Approximate values from a learned model for materials that may not exist (not simulated directly)

- CuNiSbS3 (P212121): ML-r2SCAN + SOC r2SCAN+SOC band gap 0.5 eV
- strontium indium sulfide (Cc): ML-r2SCAN + SOC r2SCAN+SOC band gap 2.4 eV
- BaMg7P12 (R-3): ML-r2SCAN + SOC r2SCAN+SOC band gap 1.4 eV
- Rb2HfF8 (C2/m): ML-r2SCAN + SOC r2SCAN+SOC band gap 3.6 eV
- Ti2H16N4O18P2U2 (P-1): ML-r2SCAN + SOC r2SCAN+SOC band gap 2.6 eV
- Sr3In2SnO8 (P-3m1): ML-r2SCAN + SOC r2SCAN+SOC band gap 2.3 eV
- Li6ICl5 (P3m1): ML-r2SCAN + SOC r2SCAN+SOC band gap 4.7 eV
- Sb2Te2S (R-3m): ML-r2SCAN + SOC r2SCAN+SOC band gap 0.1 eV
- CdZnPBr (I2_12_12_1): ML-r2SCAN + SOC r2SCAN+SOC band gap 1.8 eV
- CoPa2S6 (P2_1/c): ML-r2SCAN + SOC r2SCAN+SOC band gap 0.3 eV
- CsScTcCl3F5 (P1): ML-r2SCAN + SOC r2SCAN+SOC band gap 2.3 eV
- HfTi3RuS9 (C2/m): ML-r2SCAN + SOC r2SCAN+SOC band gap 0.2 eV
- KZn5CdSn2P7 (Pmmn): ML-r2SCAN + SOC r2SCAN+SOC band gap 0.5 eV
- KPt2O3 (R-3m): ML-r2SCAN + SOC r2SCAN+SOC band gap 0.8 eV
- NaH3IN2ClO4 (C2/c): ML-r2SCAN + SOC r2SCAN+SOC band gap 3.8 eV
- Li4Cr3UO14 (P-1): ML-r2SCAN + SOC r2SCAN+SOC band gap 2.3 eV
- K4BeSb2 (R-3m): ML-r2SCAN + SOC r2SCAN+SOC band gap 1.4 eV
- RbCs2PaF8 (I-4m2): ML-r2SCAN + SOC r2SCAN+SOC band gap 4.8 eV
- neodymium dititanate (Fd-3m): ML-r2SCAN + SOC (remark: 4f levels left out) r2SCAN+SOC band gap 3.3 eV
- As4N4Cl8 (P4_2/n): ML-r2SCAN + SOC r2SCAN+SOC band gap 3.5 eV
- RbScTe2 (P63/mmc): ML-r2SCAN + SOC r2SCAN+SOC band gap 0.9 eV
- Ba7Br2Cl12 (P-6): ML-r2SCAN + SOC r2SCAN+SOC band gap 5.4 eV
- C6H14F3N2NaO8 (P-1): ML-r2SCAN + SOC r2SCAN+SOC band gap 5.0 eV
- TeH6N2OS (P21/c): ML-r2SCAN + SOC r2SCAN+SOC band gap 2.9 eV
- cesium trifluoride (P2_12_12_1): ML-r2SCAN + SOC r2SCAN+SOC band gap 2.8 eV
- K3AuBr2 (I4/mmm): ML-r2SCAN + SOC r2SCAN+SOC band gap 3.2 eV
- HgTi(AsO4)2 (P-3m1): ML-r2SCAN + SOC r2SCAN+SOC band gap 2.6 eV
- AgSbH17C24N6 (P-1): ML-r2SCAN + SOC r2SCAN+SOC band gap 0.8 eV
- B8H6Ga2 (P2_1/c): ML-r2SCAN + SOC r2SCAN+SOC band gap 3.0 eV
- RbSrYAt6 (P-31c): ML-r2SCAN + SOC r2SCAN+SOC band gap 2.6 eV
- C6H15Cl3N3Te3 (P-1): ML-r2SCAN + SOC r2SCAN+SOC band gap 1.8 eV
- BaYLiSeS2 (Cmcm): ML-r2SCAN + SOC r2SCAN+SOC band gap 2.1 eV